Estimates, from a fitted model

For each compound: ML-estimated κ_L [W/(m K)]; ML-estimated ΔH_f [eV atom⁻¹]; ML-estimated elastic modulus E [GPa]; ML-estimated shear modulus G [GPa]
Sr$_{0.0445}$La$_{0.8455}$Fe$_{4}$Sb$_{12.02}$ = 1.48, -0.22, 140, 59
In$_{4}$O$_{3}$ = 3.27, -1.3, 81, 32.0
Ge3Ru (P42/mnm) = 3.54, -0.22, 181, 73
beryllium arsenide = 15.5, -0.28, 130, 55
ZnBiSeO (P4/nmm) = 1.30, -0.9, 71, 27.9
DySb12Os4 = 1.64, -0.23, 143, 57
CuBiSe$_{0.96}$S$_{0.04}$O (P4/nmm, No. 129) = 1.24, -0.72, 81, 33.1
TiNi2Si3 = 11.5, -0.63, 252, 98
MgRbAs = 2.64, -0.79, 42.9, 18.2
Pr$_{4}$Mn$_{2}$As$_{4.75}$P$_{0.25}$ = 2.67, -1.3, 99, 41.0
ZnSiSb$_{2}$ = 11.3, -0.06, 83, 33.2
Nd₃InGeTe₇ = 0.67, -1.2, 57, 21.9
Pt0.995P0.005As2 = 20.0, -0.61, 236, 98
ZnScCsTe$_{3}$ = 1.03, -1.2, 34.9, 13.9
Fe$_{3}$Cs$_{7}$Sb$_{6}$ = 0.66, -0.46, 20.5, 7.9
Cu$_{0.92}$Ag$_{0.08}$InTe$_{2}$ = 3.19, -0.32, 51, 19.1